These notes report only estimates from a machine-learned model of what the named methods would give, not calculations or measurements. Some random noise has been added.

Density functional theory with ML-predicted r2SCAN puts the segregation energy for a substitutional Te atom in the interfacial region of Ta5Si3/SiGe(001) (remark: an idealized interface) at -2.1 eV.
The pair dissociation energy (energy needed to split the neutral pair into isolated neutral defects) for a pair of adjacent defects in ZnS (F-43m) comprising P at a site normally held by Zn and one Cu atom in an interstitial position, according to ML-predicted HSE06, is 2.0 eV.
Note on the vacancy-centred Si2V cluster in Ge (Fd-3m) with interstitial Mn attached: incremental binding energy (separate cluster and interstitial minus the combined complex, all neutral) with ML-predicted HSE06 is 4.3 eV.
The table lists the ML-predicted HSE06 cumulative binding energy for a vacancy with two Al and one Be on neighbouring lattice sites in Ge (remark: all defects neutral) as 1.5 eV.
Method: ML-predicted r2SCAN; property: relaxed work of separation; structure: Ru(0001)/Ti-ended PbTiO3(100) (tetragonal perovskite structure) with C at an areal density of 13.8 nm^-2 between film and substrate (remark: not checked against measurements); value: 1.0 J/m².
The ML-predicted r2SCAN result for the relaxed adhesion energy (work per area to split the interface, minimized over which surface keeps the impurity) of the Zn(0001)/orthorhombic perovskite-type LaScO3(100) interface with an amount of B equivalent to 1/4 ML (remark: not checked against measurements) is 1.0 J/m2.
The ML-predicted r2SCAN+rVV10 interfacial work of separation (both surfaces relaxed, impurity retained by the one that binds it more strongly) for the Sr(001)-on-Ti-ended Mn5Si3-type Ti5Si3(0001) interface carrying N impurities at 5.6e14 cm⁻² (remark: this method has passed no lab check, and failed one on pairs that react) is about 1.8 J/m2.
Within the ML-predicted r2SCAN approximation, the energy of segregation (dopant at the optimal interface site minus dopant in the semiconductor) for Ta at an interstitial site where Au (fcc) meets Si(111) (remark: an idealized interface) takes the value -2.1 eV.
ML-predicted r2SCAN dopant segregation energy for Sb substituting for Si at the buried interface of Zn-covered Si(110) (remark: an idealized interface): -1.23 eV.
The short answer is that the ML-predicted HSE06 pairwise binding energy for the O monovacancy adjacent to one Sn atom in place of a host Y atom in bixbyite Y2O3 (remark: all defects neutral) is 1.81 eV.
The value we adopt for the ML-predicted HSE06 pair binding energy of the nearest-neighbour pair of a single H interstitial and the Au_Ge substitutional defect in quartz-type GeO2 (remark: all defects neutral) is about 3.7 eV.
Turning to the nearest-neighbour configuration of C occupying one O site and a single C atom replacing O in monoclinic HfO2, the ML-predicted HSE06 binding energy (separated minus paired, all defects neutral) amounts to about 4.5 eV.
Next is Ge substituting for Si placed at the NbN-on-Si(001) interface (remark: an idealized interface), where ML-predicted r2SCAN puts the minimum segregation energy (interface minus semiconductor interior, at the most favourable site) at -0.24 eV.
Method: ML-predicted HSE06; property: association energy (energy released on pairing, with all species neutral); structure: the Pt_i defect directly beside interstitial Cu in rutile GeO2; value: about 0.8 eV.
The binding energy (separated minus paired, all defects neutral) obtained with ML-predicted HSE06 for CaF2 (Fm-3m) containing Ta at an interstitial site and one Bi atom in place of a host F atom as nearest neighbours is 4.83 eV.
In the ML-predicted r2SCAN description of Fe at an interstitial site at the interface between YB2 and Si(111) (remark: an idealized interface), the dopant segregation energy (best interface site relative to the semiconductor interior, negative if the interface is preferred) is -1.8 eV.
For an interstitial Co atom and Mn occupying one Si site side by side in Si (Fd-3m), we find the ML-predicted HSE06 binding energy (cost of moving the two defects far apart, all species neutral) to be about 2.2 eV.
